Neural-network predictions for materials that may not exist

With ML-r2SCAN, we obtain for tetragonal MgSnSe2 [#122] a F_vib(200 K) of -7.9 meV per atom.

Calculations on rhombohedral ordered Rb0.5K0.5ClO4 [#166] with ML-r2SCAN yield a F_vib(200 K) of 61.1 meV per atom.

Calculations on cubic Al2Ni2O7 [#227] with ML-r²SCAN+U yield a F_vib(200 K) of 84.5 meV per atom.

Calculations on monoclinic Na2CrCl4 [#12] with ML-r²SCAN+U yield a F_vib(200 K) of 3.3 meV per atom.

Calculations on GeNbSe4 [Cmc21] with ML-r²SCAN+rVV10 yield a F_vib(200 K) of 6.7 meV per atom.

Calculations on Sn8B2SeN12 [R3] with ML-r2SCAN yield a F_vib(200 K) of 67.2 meV per atom.

Calculations on CaZnAg2Ge [I-42m] with ML-r2SCAN yield a F_vib(200 K) of -13.2 meV per atom.

With ML-r2SCAN, we obtain for orthorhombic LiZnP3O9 [#19] a F_vib(200 K) of 89.2 meV per atom.